| compound | space group | system | theory | frequency at which the normalised accumulated lattice thermal conductivity reaches 50% [cm-1] |
|---|---|---|---|---|
| rhombohedral SrMgCr2O8 | No. 148 | at T = 300 K | ML-r²SCAN | 73.3 |